Cu(111)/LaPO₄(010) stack by ML-r²SCAN+rVV10 with HSE06 band edges -> electron Schottky barrier 3.6 eV
Cd(0001)/SrF₂(111) stack by ML-r²SCAN+rVV10 with HSE06 band edges -> electron Schottky barrier 3.2 eV
CuPd(110)/Sn-terminated SrSnO₃(010) stack by ML-r²SCAN+rVV10 with HSE06 band edges -> electron Schottky barrier 1.3 eV
Ir(111) on LiTaO3(10−10) (lithium niobate structure) by ML-r²SCAN+rVV10 with HSE06 band edges -> electron Schottky barrier 2.0 eV